- Zn3Ca9Ba (space group C2/m): ML-r2SCAN B 20 GPa
- RhMg4Y (space group Pmma): ML-r2SCAN interband part of Im ε(ω) at a photon energy of 1.25 eV 26.7